Within ML-DFT-r2SCAN, Ga<sub>3</sub>Al<sub>4</sub> in P-6m2, hexagonal is found to have a resistivity times mean free path along worst axis of 7.1 ×10⁻¹⁶ Ω m².
Within ML-DFT-r2SCAN, Sc<sub>12</sub>In<sub>2</sub>Ga<sub>18</sub>Ag<sub>15</sub>Ir in P-6m2, hexagonal is found to have a resistivity times mean free path along worst axis of 44.7 ×10⁻¹⁶ Ω m².